- Bi1 Mg4 Pd1 (#10): ML-r2SCAN meta-GGA estimated electronic band gap Eg with SOC included 0.0 eV
- Zr6CoPd2 (P-62m): ML-r2SCAN meta-GGA estimated electronic band gap Eg with SOC included 0.0 eV